Machine-learning estimates, not calculations

PtGe₂ (110) grown on CrB₄ (100) / ML-r2SCAN+rVV10 / separation work 3.3 J/m2
R-3m RbSmS2(10-11) on P63/mmc YSF(10-10) / ML-r2SCAN+rVV10 / separation work 0.6 J/m2
P63/mmc Dy(0001) on P63/mmc Mg(10-11) / ML-r2SCAN+rVV10 / separation work 1.8 J/m2
Mo₂N (101) grown on Sr₂Si (100) / ML-r2SCAN+rVV10 (remark: this method failed a lab check: work of separation) / separation work 2.1 J/m2
Y (0001)–GaPO₄ (01−12) (berlinite type) interface / ML-r2SCAN+rVV10 (remark: this method failed a lab check: a work of adhesion's change between two substrates) / ideal work of separation (W_sep) 2.8 J/m2
Co₂MnSn (100) grown on FeB (110) / ML-r2SCAN+rVV10 / separation work 4.5 J/m2
SrS₂ (112) grown on KSmS₂ (10-14) / ML-r2SCAN+rVV10 / separation work 0.6 J/m2
HfRu (111) grown on Nb₄O₅ (201) / ML-r2SCAN+rVV10 / separation work 3 J/m2